HfS₂(0001) [P-3m1]/Cs₂P₃(111) [Fmmm] interface / ML-r2SCAN+rVV10 with HSE06 band edges / valence band step from the substrate to the film -1.36 eV
PrAlO₃(11-20) [R-3c]/CuInTe₂(110) [I-42d] interface / ML-r2SCAN+rVV10 with HSE06 band edges (remark: 4f levels left out) / valence band step from the substrate to the film -3.21 eV
SbI₃(01-12) [R-3]/Ge(110) [Fd-3m] interface / ML-r2SCAN+rVV10 with HSE06 band edges / valence band step from the substrate to the film -1.55 eV
BiOBr(001) [P4/nmm]/K₂Te(110) [Fm-3m] interface, fit 2 / ML-r2SCAN+rVV10 with HSE06 band edges / valence band step from the substrate to the film -2.69 eV
Cu₂O(110) [Pn-3m]/Ta₃N₅(001) [Cmcm] interface / ML-r2SCAN+rVV10 with HSE06 band edges / valence band step from the substrate to the film 0.62 eV
SrBi₂Ta₂O₉(100) [Cmc2₁]/BaSnO₃(100) [Pm-3m] interface, fit 3 / ML-r2SCAN+rVV10 with HSE06 band edges / valence band step from the substrate to the film 0.24 eV
KPrS₂(10-14) [R-3m]/GaF₃(0001) [R-3c] interface, fit 3 / ML-r2SCAN+rVV10 with HSE06 band edges (remark: 4f levels left out) / valence band step from the substrate to the film 5.10 eV
GeSe(100) [Pnma]/RuP₂(101) [Pnnm] interface / ML-r2SCAN+rVV10 with HSE06 band edges / valence band step from the substrate to the film -0.22 eV
SnF₄(001) [I4/mmm]/LuNbO₄(010) [C2/c] interface / ML-r2SCAN+rVV10 with HSE06 band edges / valence band step from the substrate to the film -3.60 eV
SrAgP(0001) [P6₃/mmc]/NaHoS₂(0001) [R-3m] interface / ML-r2SCAN+rVV10 with HSE06 band edges (remark: 4f levels left out) / valence band step from the substrate to the film 3.11 eV
CsICl₂(01-12) [R-3m]/InGaAs₂(112) [P-4m2] [zincblende (110)] interface / ML-r2SCAN+rVV10 with HSE06 band edges / valence band step from the substrate to the film -1.64 eV
Ca₂SiO₄(100) [Pnma]/CdSe(110) [F-43m] interface / ML-r2SCAN+rVV10 with HSE06 band edges / valence band step from the substrate to the film -1.43 eV
Ba₂NF(0001) [R-3m]/Na₂O(110) [Fm-3m] interface / ML-r2SCAN+rVV10 with HSE06 band edges / valence band step from the substrate to the film 2.08 eV
P63/mmc MoSe2(0001) on P63mc CdS(10-10) / ML-r2SCAN+rVV10 with HSE06 band edges / valence band step from the substrate to the film 0.96 eV
Mg₂NF(101) [I4₁/amd]/LiAlGe(110) [F-43m] interface / ML-r2SCAN+rVV10 with HSE06 band edges / valence band step from the substrate to the film -2.19 eV
ScPdSb(100) [F-43m]/Sr₃SiO(010) [Pnma] interface / ML-r2SCAN+rVV10 with HSE06 band edges / valence band step from the substrate to the film 0.02 eV